These calculated values have been blurred a little, so none is exact

Task: estimate the approximate HSE06 result for B replacing a Si atom next to a vacant O site in hafnon, HfSiO4.
Answer: binding energy (positive if they attract) (B_Si(-1) + v_O(+1) → B_Si–v_O(0)) 1.42 eV

Task: estimate the approximate HSE06 result for Be on Ga's site next to Mn on Ga's site in wurtzite GaN.
Answer: binding energy (positive if they attract) (Fermi level at the conduction band's bottom) -0.75 eV

Q: What does approximate HSE06 give for a nearest-neighbor pair of a H atom at an interstitial site and a vacancy on the Si site in 3C-SiC (remark: v_Si–H_i can rearrange into a lower defect; v_Si can rearrange into a lower defect)?
A: The neutral binding energy is 4.63 eV.

Q: What does approximate HSE06 give for O on P's site next to a vacancy of Ga in zinc-blende GaP (remark: v_Ga can rearrange into a lower defect)?
A: The binding energy (attraction positive) for O_P(+1) + v_Ga(-3) → O_P–v_Ga(-2) is 2.53 eV.

Q: What does approximate HSE06 give for the nearest-neighbour pair of Al substituting for Zn and Mg occupying one Zn site in crystalline InGaZnO4, with Ga and Zn ordered in rows?
A: The binding energy of the +1 complex is -0.03 eV.

Task: estimate the approximate HSE06 result for Ge replacing a La atom beside a F_O substitution in hexagonal La2O3.
Answer: complex binding energy for total charge +2 -0.12 eV

Q: What does approximate HSE06 give for magnesium replacing a hafnium atom paired with substitutional titanium on the hafnium sublattice in HfZrO4 in Pc (an ordered alloy)?
A: The energy gain upon Mg_Hf(-2) + Ti_Hf(-2) → Mg_Hf–Ti_Hf(-4) is 0.05 eV.

Task: estimate the approximate HSE06 result for the nearest-neighbour configuration of the O vacancy and the Ti_Ga substitutional defect in monoclinic Ga2O3.
Answer: energy lowering upon pairing, Ti_Ga(+1) + v_O(0) → Ti_Ga–v_O(+1) -0.96 eV

Q: What does approximate HSE06 give for the first-neighbour pair formed by Hf at a site normally held by Al and S at a site normally held by N in 2H-AlN?
A: The Fermi-level-dependent binding energy at mid-gap is -0.76 eV.

Q: What does approximate HSE06 give for the Si_As-V_Ga pair in zinc-blende GaAs (remark: Si_As–v_Ga(0) can rearrange into a lower defect; Si_As–v_Ga can rearrange into a lower defect; v_Ga can rearrange into a lower defect)?
A: The binding energy (positive if they attract) (between neutral defects) is 1.09 eV.

Task: estimate the approximate HSE06 result for the nearest-neighbour pair of Ga substituting for Sn and the F_O substitutional defect in rutile SnO2.
Answer: energy gain upon F_O(+1) + Ga_Sn(0) → F_O–Ga_Sn(+1) 0.38 eV

Q: What does approximate HSE06 give for Si occupying one Y site with the N_O substitutional defect as its nearest neighbour in bixbyite Y2O3?
A: The charge-neutral pair binding energy is 2.97 eV.

Task: estimate the approximate HSE06 result for Bi on Si's site next to Bi on Si's site in c-Si.
Answer: Fermi-level-dependent binding energy at the conduction band's bottom 0.16 eV

Task: estimate the approximate HSE06 result for C on Al's site next to La on Al's site in α-Al2O3 (remark: C_Al–La_Al(+3) may not be converged; the host may rearrange around C_Al–La_Al(+3)).
Answer: binding energy (positive if they attract) (C_Al(+2) + La_Al(+1) → C_Al–La_Al(+3)) 0.89 eV

Q: What does approximate HSE06 give for the nearest-neighbour configuration of one C atom in place of a host P atom and one Zn atom in place of a host In atom in zinc-blende InP?
A: The association energy for C_P(-1) + Zn_In(-1) + h⁺ → C_P–Zn_In(-1) is 0.27 eV.

Task: estimate the approximate HSE06 result for a vacancy on the O sublattice with the Zr_Sc substitutional defect as its nearest neighbour in bixbyite Sc2O3.
Answer: association energy for Zr_Sc(0) + v_O(0) → Zr_Sc–v_O(0) 0.5 eV